{"formula": "spinel Yb2MgS4", "case": "(1 0 0) surface plane", "xc": "ML-DFT-r2SCAN", "ionization potential (IP) [eV]": 6.00}
{"formula": "orthorhombic RaPtS2", "sg": "Cmcm", "case": "calculated at 300 K", "xc": "ML-r2SCAN+rVV10", "lattice thermal conductivity without isotope scattering [W/(m K)]": 2.69}
{"formula": "calcium stannate/Y0.5La0.5ScO3 heterojunction (substrate: LaAlO3(001))", "xc": "an ML model of a dielectric-dependent hybrid+SOC", "remark": "this method failed a lab check", "conduction band discontinuity ΔE_c (positive if higher in the second layer) [eV]": 1.85}
{"formula": "hexagonal Co6ZnAs4", "sg": "P-6m2", "xc": "ML-DFT-HSE06", "predicted band gap [eV]": 0.00}
{"formula": "rhombohedral PaOSeCl", "sg": "R3m", "xc": "ML-r2SCAN+rVV10", "compression modulus [GPa]": 46.1}
{"formula": "tetragonal BaCa3Ti4O12", "sg": "I4mm", "case": "migration of the O vacancy, ion charge: -2, path: the easiest", "xc": "ML-HSE06 on a learned potential's paths", "activation barrier for hopping [eV]": 0.49}
{"formula": "amorphous Ge15As27S58", "xc": "ML-DFT-r2SCAN", "remark": "a learned potential made the glass", "static relative permittivity": 7.6}
{"formula": "monoclinic Sr2As3O6Br", "sg": "P21/m", "xc": "ML-DFT-r2SCAN", "static relative permittivity": 10.0}
{"formula": "tetragonal KBaHfTaO6", "sg": "P4/nmm", "xc": "ML-r2SCAN+rVV10, without spin-orbit coupling, over all directions", "m_e* [m_e]": 0.54}
{"formula": "amorphous Y73Sc27", "xc": "ML-DFT-r2SCAN", "remark": "a learned potential made the glass; the modulus is about 15% above a fully relaxed glass's", "Young's modulus [GPa]": 38.9}
{"formula": "Si0.21875Ge0.75Sn0.03125/Ge0.25Si0.75 heterojunction (substrate: Ge(110))", "xc": "ML-HSE06+SOC", "remark": "this method failed a lab check", "valence band discontinuity ΔE_v (positive if higher in the first layer) [eV]": 0.31}
{"formula": "palladium (100)/strontium selenide (100) stack", "xc": "ML-r2SCAN+rVV10", "remark": "this method failed a lab check", "ideal work of separation (W_sep) [J m-2]": 1.52}
{"formula": "cobalt aluminide (110)/boron phosphide (110) (zinc blende structure) interface", "xc": "ML-r2SCAN+rVV10 with HSE06 band edges", "n-type Schottky barrier height [eV]": 1.28}
{"formula": "tetragonal Ta7V7FeRu", "sg": "P4/mmm", "xc": "ML-DFT-r2SCAN", "modulus of rigidity [GPa]": 66}
{"formula": "scandium monoselenide (100)/dimolybdenum carbide (111) stack", "xc": "ML-r2SCAN+rVV10", "remark": "this method failed a lab check", "ideal work of separation (W_sep) [J m-2]": 2.42}
{"formula": "SrRu4P2", "sg": "P42/mnm", "xc": "ML-DFT-PBEsol", "compression modulus [GPa]": 200}